Rough figures, taken from calculations and perturbed at random

approximate HSE06 run on SnO2 (P42/mnm), Fe migration by the interstitial mechanism, rutile, charge +3, unpaired electrons: 5 finished: migration barrier (along [0 0 1]) = 0.42 eV
approximate r2SCAN run on ZnO, Ru(i) diffusion, +2 charge state (remark: At the highest saddle the closed shell isn't the lowest electronic state; If the spin changes on the way, to 4 unpaired electrons, the barrier in r2SCAN in the smaller cell could be as low as 1.13 eV; If the spin changes on the way, to 2 unpaired electrons, the barrier in r2SCAN could be as low as 1.01 eV; If the spin changes on the way, to 2 unpaired electrons, the barrier in HSE06 could be as low as 1.35 eV) finished: migration barrier (within the (0 0 1) plane) = 2.08 eV